Calculated results with some random noise added

With approximate HSE06, we obtain for the N_Si-C_i pair in diamond cubic Si (Fd-3m) a reaction energy gain for N_Si(-1) + C_i(0) → N_Si–C_i(-1) of 3.09 eV.
Calculations on Mn on Ga's site next to O on N's site in wurtzite GaN (P63mc) with approximate HSE06 yield a charge-conserving binding energy for Mn_Ga(+1) + O_N(+1) → Mn_Ga–O_N(+2) of 0.19 eV.
With approximate HSE06, we obtain for the Ba_Hf-F_O pair in baddeleyite-type HfO2 (remark: the host may rearrange around Ba_Hf–F_O(+2); a lower state of Ba_Hf–F_O(+2) may be missing; the host may rearrange around Ba_Hf(+1); a lower state of Ba_Hf(+1) may be missing) an energy gain upon Ba_Hf(+1) + F_O(+1) → Ba_Hf–F_O(+2) of 0.72 eV.
With approximate HSE06, we obtain for In occupying one Ga site and As occupying one Ga site side by side in zinc-blende GaAs a fixed-charge binding energy for As_Ga(+2) + In_Ga(0) → As_Ga–In_Ga(+2) of -0.07 eV.
With approximate HSE06, we obtain for a vacant oxygen site beside magnesium at a zirconium site in baddeleyite (ZrO2) a binding energy in the neutral charge state of 6.11 eV.
Calculations on a Ga atom occupying a Sn site next to a Zn atom occupying a Sn site in rutile SnO2 (P42/mnm) with approximate HSE06 (remark: the host may rearrange around Ga_Sn–Zn_Sn(0)) yield a neutral-state association energy of 1.24 eV.
With approximate HSE06, we obtain for substitutional nitrogen on the oxygen sublattice next to a vacancy on the oxygen site in bixbyite Sc2O3 a binding energy of the +4 complex of -1 eV.
With approximate HSE06, we obtain for N on the Se sublattice and one P atom in place of a host Se atom side by side in 2H-WSe2 (remark: N_Se–P_Se(-2) has its parts in two layers) a fixed-charge binding energy (q = -2) of -0.29 eV.
With approximate HSE06, we obtain for Ge on the In sublattice adjacent to Ti occupying one In site in bixbyite In2O3 a E_B (neutral) of -0.31 eV.
Calculations on S on C's site next to vanadium (V, which isn't a vacancy) on Si's site in 4H-SiC (P63mc) with approximate HSE06 yield a binding energy E$_{b}$ (neutral pair from neutral constituents, > 0 is attractive) of 2.25 eV.
Calculations on a complex of Li substituting for Al and a missing N atom in wurtzite AlN (P63mc) with approximate HSE06 yield a binding energy of the complex formed via Li_Al(-1) + v_N(+1) → Li_Al–v_N(0) of 2.55 eV.
Calculations on a H atom at an interstitial site beside Ti on the Si site in β-Si3N4 with approximate HSE06 yield a pair binding energy at total charge +1 of -0.14 eV.
With approximate HSE06, we obtain for C on O's site next to Ge on Si's site in α-quartz SiO2 (remark: C_O–Ge_Si(+3) can rearrange into a lower defect; C_O–Ge_Si(+3) has rearranged away from the named sites; C_O–Ge_Si(+3) may not be converged; C_O–Ge_Si can rearrange into a lower defect; the host may rearrange around C_O–Ge_Si(+3)) a binding energy of the pair in charge state +3 of 2.33 eV.
Calculations on a complex of C on the O site and a N atom occupying an O site in HfZrO4 (Pc) (an ordered alloy) with approximate HSE06 (remark: a level of C_O–N_O may be missing) yield a fixed-charge binding energy for C_O(+2) + N_O(-1) → C_O–N_O(+1) of 2.2 eV.
Calculations on the F_O-Sn_Ga pair in β-Ga2O3 with approximate HSE06 yield a binding energy in the neutral charge state of 0.83 eV.
With approximate HSE06, we obtain for substitutional S on the N site and a single C atom replacing B side by side in cubic BN (remark: C_B–S_N(-2) can rearrange into a lower defect; C_B–S_N(-2) has rearranged away from the named sites; C_B–S_N can rearrange into a lower defect) a binding energy (positive if they attract) (Fermi level at the conduction band's bottom) of 1.95 eV.
With approximate HSE06, we obtain for a nearest-neighbor pair of an O interstitial and an Al_La substitution in hexagonal La2O3 an energy lowering upon pairing, Al_La(0) + O_i(-2) → Al_La–O_i(-2) of 0.33 eV.
With approximate HSE06, we obtain for P at a Si site beside Al at a Si site in zircon, ZrSiO4 a binding energy (positive if they attract) (Al_Si(-1) + P_Si(+1) → Al_Si–P_Si(0)) of 0.05 eV.
Calculations on an empty O lattice site immediately neighbouring the Al_Y substitutional defect in bixbyite Y2O3 with approximate HSE06 yield a binding energy (positive if they attract) (Al_Y(0) + v_O(+2) → Al_Y–v_O(+2)) of 1.38 eV.
Calculations on W substituting for Mo paired with an extra, interstitial H atom in 2H-MoS2 (P63/mmc) with approximate HSE06 yield a binding energy (attraction positive) for W_Mo(0) + H_i(0) → W_Mo–H_i(0) of -0.28 eV.
With approximate HSE06, we obtain for the P_C-Si_C pair in diamond a Fermi-level-dependent binding energy at mid-gap of -2.09 eV.
Calculations on the H interstitial and the Hf_Al substitutional defect on neighbouring sites in α-Al2O3 with approximate HSE06 yield a binding energy (positive if they attract) (Fermi level at mid-gap) of -0.35 eV.
With approximate HSE06, we obtain for Mg on Ga's site next to O on P's site in zinc-blende GaP a reaction energy gain for Mg_Ga(-1) + O_P(+1) → Mg_Ga–O_P(0) of 1.36 eV.
Calculations on the La_Sr-Na_Sr complex in tetragonal SrTiO3 with approximate HSE06 (remark: sensitive to the host's soft mode; the perfect host can distort, which the reference lacks) yield a neutral complex dissociation energy of 2.88 eV.